Approximate values from a learned model for possibly hypothetical materials

## nickel manganese vanadium oxide NiMnV$_4$O$_{12}$ (C2)
ML-r2SCAN+U results
estimated bandgap: 1.82 eV